Rough figures, taken from calculations and perturbed at random.

For a substitutional gallium dopant at the amorphous-Ti₀.₅₀Si₀.₅₀-on-Si contact (wide sample 3, atomic layer 2, Si site 6, neighbouring atoms: 2 Ti and 4 Si), the approximate HSE06 (VASP, unrelaxed) E_seg (bulk → site) is -0.9 eV.
Estimated vacancy formation energy E_f for Al migration by the vacancy mechanism in Ni (Fm-3m, fcc, on Ni's site, paired with a vacancy of Ni) (approximate DFT (r2SCAN)): about 1.85 eV.
[approximate r2SCAN+rVV10 with HSE06 band edges] The conduction band step from MoS₂ to HfS₂ for a HfS₂/MoS₂ heterobilayer is -0.72 eV.
Based on approximate hybrid DFT (HSE06), the energy at the substitutional site in the third Ge atomic layer relative to the main interface site for Pb_Ge or Pb_Si at the Si₀.₅Ge₀.₅/Ge(001) heterointerface (1.55×10¹⁴ atoms/cm²) (remark: the alloy is an ordered stand-in) is estimated at about 0.0 eV.
For Sb₂Te₃(0001) (R-3m) grown on HfS₂(0001) (P-3m1), the work of separation per unit area at the approximate r2SCAN+rVV10 level of theory is 0.10 J m⁻².
Approximate r2SCAN+rVV10 with HSE06 band edges conduction band step from HfNBr to ZrSe₂ for a ZrSe₂/HfNBr heterobilayer: -1.13 eV.
Applied to Te in place of Ge or Si at the interface of Si0.75Ge0.25 on Si(110) (1.19×10¹⁴ per cm²) (remark: the alloy is an ordered stand-in), approximate hybrid DFT (HSE06) gives the ΔE_seg (Si₀.₇₅Ge₀.₂₅ bulk → interface) as 0.0 eV.
Checked the approximate HSE06 + spin-orbit coupling conduction band step from In₀.₂₅Al₀.₅Ga₀.₂₅As₀.₆₂₅Sb₀.₃₇₅ to AlAs₀.₃₇₅Sb₀.₆₂₅ for In₀.₂₅Al₀.₅Ga₀.₂₅As₀.₆₂₅Sb₀.₃₇₅/AlAsSb (62.5% Sb), coherently strained to (001)-oriented In₀.₈₇₅Al₀.₁₂₅P and got about 0.1 eV.
Within approximate DFT (r2SCAN), the migration barrier ΔEm in all three dimensions (upper limit) for interstitial chlorine diffusion in hexagonal lanthanum oxide (charge state -1) (remark: In r2SCAN a form with the displaced host atom further from the guest, or the host further rearranged, lies up to 0.4 eV below the lowest compact form) comes to about 2.07 eV.
The approximate r2SCAN+rVV10 with HSE06 band edges valence band step from ZrNBr to MoSi₂N₄ for a ZrNBr/MoSi₂N₄ heterobilayer (remark: this method failed a lab check: barrier for holes) is about 0.5 eV.
What does approximate DFT (r2SCAN) give for the ΔE relative to the closest pair (lowest found, q = -1, d = 3.53 Å) of a complex of substitutional sulfur on the oxygen site and substitutional magnesium on the gallium site in monoclinic gallium oxide? -0.26 eV.
